β-In0.25Ga1.75O3/β-Al0.5In0.5GaO3 on β-Al0.75Ga1.25O3(001)
functional: an ML model of a dielectric-dependent hybrid + spin-orbit coupling
remark: this method failed a lab check
electron barrier from the first layer into the second: 0.1 eV

HfCdSi₃O₉ (space group #188), V_Cd migration, ion charge: 2, path: the easiest
functional: ML-r²SCAN on a learned potential's paths
migration barrier: 1.5 eV

β-Al0.75In0.25GaO3/β-Al0.75Ga1.25O3 on β-Al0.75Ga1.25O3(010)
functional: an ML model of a dielectric-dependent hybrid + spin-orbit coupling
remark: this method failed a lab check
electron barrier from the first layer into the second: 0.3 eV

Sr2CoHfO6 (space group Fm-3m)
functional: ML-r²SCAN+U
mean linear thermal expansion at 300 K: 8 ppm/K

YNi2 (space group Fd-3m)
functional: ML-DFT-PBEsol
phonon-limited resistivity at 300 K: 23 μΩ cm

Co₄MnNb (space group #216)
functional: ML-DFT-r2SCAN
energy of formation: -0.1 eV/atom

amorphous Ni76Sc24 oxide
functional: ML-DFT-r2SCAN
remark: a learned potential made the glass
static dielectric constant: 14

β-Al₀.₇₅In₀.₅Ga₀.₇₅O₃/β-Al₀.₂₅In₀.₂₅Ga₁.₅O₃ heterostructure, pseudomorphic on β-Al₁.₅In₀.₅O₃(001)
functional: an ML model of a dielectric-dependent hybrid + spin-orbit coupling
remark: this method failed a lab check
hole barrier from the first layer into the second: 0.1 eV

CsO₃ (cesium ozonide) (space group #14), (010)-oriented surface, from the bulk band edges
functional: ML-DFT-HSE06
ionization energy: 6.1 eV

IrZnSc₂P₂ (space group #26)
functional: ML-DFT-r2SCAN
predicted band gap: 0.0 eV

CaS₃ (calcium trisulfide) (space group #113)
functional: ML-DFT-HSE06
predicted band gap: 2.6 eV

InP/AlAs heterostructure, pseudomorphic on InP(110)
functional: ML-HSE06 + spin-orbit coupling
remark: this method failed a lab check
electron barrier from the first layer into the second: 0.4 eV

Nb₂ScSr₆HO₁₂ (001) surface (space group #5)
functional: ML-DFT-r2SCAN
ionization energy: 4.1 eV

TlBa₂O₃F (space group #129)
functional: ML-GW (G₀W₀@r²SCAN)
predicted band gap: 2.3 eV

Al₂AuYAs (space group #63)
functional: ML-r²SCAN+rVV10
energy of formation: -0.8 eV/atom

I-4 ZnIn2Se4(100) on R-3m BaSiF6(11-20)
functional: ML-r²SCAN+rVV10
remark: this method failed a lab check
work of separation: 0.2 J/m²

Mg₂₃Y₆P (space group #225)
functional: ML-DFT-r2SCAN
remark: without LO-TO splitting
top optical phonon: 316 cm-1

AlSb/AlAsSb (Sb fraction 0.625) heterostructure, pseudomorphic on In₀.₀₆₂₅Ga₀.₉₃₇₅Sb(001)
functional: ML-HSE06 + spin-orbit coupling
remark: this method failed a lab check
hole barrier from the first layer into the second: 0.1 eV

ZrH₂ (101) [I4/mmm]/PtS (101) [P4₂/mmc]
functional: ML-r²SCAN+rVV10
remark: this method failed a lab check
work of separation: 2.1 J/m²

Se₅TeO₁₈ (space group #147)
functional: ML-r²SCAN+U
electronic permittivity: 3.6

Ir₄Ga₄ZnSc₂La₂Ca (space group #187)
functional: ML-DFT-r2SCAN
predicted band gap: 0.0 eV

Rb₂CaGeSe₄ (101̄7) surface (space group #166)
functional: ML-r²SCAN+rVV10
surface energy: 0.4 J/m2

Li2SnV3O8 (space group Cc)
functional: ML-DFT-HSE06
predicted band gap: 1.9 eV

NaYC6H3F5 (space group P21)
functional: ML-r²SCAN+rVV10
mean electron mass: 2.3 m_e

Ba3Al6SiIr2Au3 (space group P4/nmm)
functional: ML-DFT-r2SCAN
energy of formation: -0.7 eV/atom

In₁₅ScCa₈O₃₂ (space group #166)
functional: ML-r²SCANh
energy of formation: -2.3 eV/atom

Au₂Sr₃Ba (space group #12)
functional: ML-DFT-r2SCAN
plasma frequency: 2.2 eV

amorphous Si₀.₈₇Mg₀.₀₉P₀.₀₄O₁.₉₃
functional: ML-DFT-r2SCAN
remark: a learned potential made the glass
static dielectric constant: 4.2

Al₃Pt₄PdY₂ (space group #115)
functional: ML-DFT-r2SCAN
predicted band gap: 0.0 eV

In₆SbRh₃S₇ (space group #121)
functional: ML-DFT-r2SCAN
predicted band gap: 0.7 eV

Sr2Nb2O5N (space group P4/mmm), (001) surface
functional: ML-DFT-r2SCAN
work function: 2.2 eV

Sc₂RaO₄ (space group #15), V_O
functional: ML-DFT-HSE06
remark: further charges may be stable
transition level above valence band (+1/0): 4.0 eV